{"formula": "BeZn2MnS4", "sg": "P422", "xc": "ML-r²SCAN", "Debye temperature θ_D from the average phonon frequency [K]": 479}
{"formula": "AgScSiS4", "sg": "I-4", "xc": "ML-r2SCAN shifted to the HSE06 gap", "lowest photon energy with direct absorption coefficient α_dir ≥ 10 μm⁻¹ [eV]": 3.64}